These calculated values have been blurred a little, so none is exact.

In approximate HSE06 hybrid DFT, the binding energy (positive if they attract) (between neutral defects) associated with the P_{Ge}-Ga_{Ge} complex in Ge-I is about 1.37 eV.
The approximate r2SCAN meta-GGA data give the transition level above valence band (+5/+3) for the N_{O}-Ca_{Y} complex in cubic Y2O3 (Ia-3, No. 206) (remark: the host may rearrange around Ca_Y–N_O(+5); Ca_Y–N_O(+5) may not be converged) as -0.73 eV.
[approximate r²SCAN with HSE06 band edges] The hole barrier for PtSn2/InAlAs2(001) (remark: this method failed its lab check) is about 0.00 eV.
The short answer is that the approximate HSE06 hybrid DFT binding energy (positive if they attract) (Mg_Al(-1) + Si_Al(+1) → Mg_Al–Si_Al(0)) for the Si_{Al}-Mg_{Al} complex in θ-Al2O3 is about 0.79 eV.
